Surrogate-model predictions

{"formula": "wurtzite AlN", "case": "Mg replacing an Al atom next to Nb in place of one Al atom", "xc": "ML-estimated HSE06", "remark": "shallow levels aren't counted", "CBM-referenced depth of ε(+1/0) [eV]": 2.11}
{"formula": "α-quartz SiO2", "case": "interstitial Fe next to interstitial H", "xc": "ML-predicted HSE06", "remark": "shallow levels aren't counted", "0/-1 level below the conduction band minimum [eV]": 1.98}
{"formula": "h-BN", "sg": "P63/mmc", "case": "N vacancy beside Mg replacing a B atom", "xc": "surrogate HSE06", "remark": "shallow levels aren't counted", "CBM-referenced depth of ε(+1/0) [eV]": 4.41}
{"formula": "rutile SnO2", "case": "complex of a F_O substitution and an extra, interstitial N atom", "xc": "surrogate HSE06", "remark": "shallow levels aren't counted", "transition level below conduction band (+3/+2) [eV]": 1.95}